In place of calculations or measurements, all entries below give a machine-learned model's estimate of what the named method would yield. Some random noise has been added.

When substitutional gallium on the Si site at the interface of ZrGe2 (C49) on Si(001) (remark: an idealized interface) is treated with ML-predicted DFT-r2SCAN, the bulk-to-interface transfer energy (dopant energy at the best interface site minus that in the semiconductor) is -0.7 eV.
Density functional theory with ML-predicted DFT-r2SCAN puts the best-site segregation energy (interface minus semiconductor interior) for a single carbon interstitial at the boundary between Si(001) and a film of Na (remark: an idealized interface) at about -1.3 eV.
The ML-predicted DFT-r2SCAN value of the dopant segregation energy for interstitial palladium at the boundary between Ge(111) and a film of Sr (fcc) (remark: an idealized interface) is about -2.5 eV.
When the Y2O3/Si(001) heterointerface hosting interstitial manganese (remark: an idealized interface; a learned potential made the glass) is treated with ML-predicted DFT-r2SCAN, the segregation energy (energy change on moving the dopant from inside the semiconductor to its most stable interface site) is 0.03 eV.
